These calculated values have been blurred a little, so none is exact.

Approximate r2SCAN+rVV10 with HSE06 band edges puts the valence-band edge of RbH above that of LiOH for the Fm-3m RbH (110)/P4/nmm LiOH (001) heterojunction at 2.42 eV.
The predicted 2D migration barrier in the (1 0 0) plane for interstitial oxygen diffusion in orthorhombic YF3 (Pnma, #62, 2- charge state), using approximate DFT-r2SCAN, is 0.7 eV.
Result for a Σ17(410) copper grain boundary with carbon in interstice 3 and sulfur replacing the host atom at the compact site, approximate r2SCAN (Ansatz, relaxing) level, segregation energy per defect: -0.85 eV.
This section concerns the (Hf_Ga–Si_Ga) defect complex in β-Ga2O3 (C2/m, #12), whose pairing energy (neutral pair from neutral constituents, positive = bound) in approximate DFT-HSE06 is about -0.30 eV.
If approximate r2SCAN+rVV10 is used for Fm-3m Fe3Al(111) on Fddd TiSi2(001), the resulting work of separation is 3.84 J/m2.
The pairing energy (p-type limit, E_F = E_v, positive = bound) for the (B_Si–C_Si) defect complex in 4H-SiC, according to approximate DFT-HSE06, is about 0.62 eV.
